Surrogate-model predictions

At the ML-estimated r²SCAN level, Ru$_{i}$ diffusion in monoclinic hafnia (q = 0) shows a migration barrier of 2.54 eV.